Surrogate-model predictions

## theta-Al2O3 (C2/m), Ba on Al's site next to Hf on Al's site
estimated HSE results
remark: shallow levels aren't counted
(0/−) acceptor level above the valence band: 6.03 eV

## monoclinic HfO<sub>2</sub>, Ni–Li defect pair (Ni<sub>i</sub>–Li<sub>i</sub>)
surrogate HSE results
E<sub>bind</sub> for Fermi level at the host's own trapped hole's level (> 0 is attractive): -0.56 eV

## 3C-SiC, Cr–N defect pair (Cr<sub>i</sub>–N<sub>Si</sub>)
ML-predicted HSE results
E<sub>bind</sub> for neutral defects (> 0 is attractive): 2.19 eV